Output of a DFT surrogate for possibly hypothetical materials (not calculations)

ML-HSE06 with spin–orbit coupling run on SiGe (31.25% Ge)/SiGe (87.5% Ge) interface, coherently strained to (001)-oriented Ge (remark: this method failed a lab check) finished: barrier height for electrons going from Si0.6875Ge0.3125 to Si0.125Ge0.875 = 0.5 eV
ML-HSE06 with spin–orbit coupling run on AlGaSb (43.75% Al)/AlGaSb (93.75% Al) interface, coherently strained to (001)-oriented In0.25Al0.75As (remark: this method failed a lab check) finished: barrier height for electrons going from Al0.4375Ga0.5625Sb to Al0.9375Ga0.0625Sb = -0.1 eV
ML-HSE06 with spin–orbit coupling run on InAlAs (50% In)/GaAsSb (12.5% Sb) interface, coherently strained to (110)-oriented InAs (remark: this method failed a lab check) finished: barrier height for electrons going from In0.5Al0.5As to GaAs0.875Sb0.125 = -0.5 eV
ML-HSE06 with spin–orbit coupling run on SiGe (87.5% Ge)/In0.875Ga0.125As0.3125P0.6875 interface, coherently strained to (001)-oriented Si0.875Sn0.125 (remark: this method failed a lab check) finished: barrier height for electrons going from Si0.125Ge0.875 to In0.875Ga0.125As0.3125P0.6875 = -0.3 eV
ML-HSE06 with spin–orbit coupling run on ZnS/Zn0.75Mg0.25Se0.6875Te0.3125 interface, coherently strained to (001)-oriented InP (remark: this method failed a lab check) finished: barrier height for electrons going from ZnS to Zn0.75Mg0.25Se0.6875Te0.3125 = 0.2 eV
ML-HSE06 with spin–orbit coupling run on In0.375Al0.625P0.9375Sb0.0625/GaAs on GaAs(001) (remark: this method failed a lab check) finished: barrier height for electrons going from In0.375Al0.625P0.9375Sb0.0625 to GaAs = -0.1 eV
ML-HSE06 with spin–orbit coupling run on MgS/Zn0.875Mg0.125S0.125Se0.875 interface, coherently strained to (110)-oriented GaAs (remark: this method failed a lab check) finished: barrier height for electrons going from MgS to Zn0.875Mg0.125S0.125Se0.875 = -0.6 eV
ML-HSE06 with spin–orbit coupling run on In0.25Ga0.75As0.1875Sb0.8125/InAs interface, coherently strained to (110)-oriented InAs (remark: this method failed a lab check) finished: barrier height for electrons going from In0.25Ga0.75As0.1875Sb0.8125 to InAs = -0.6 eV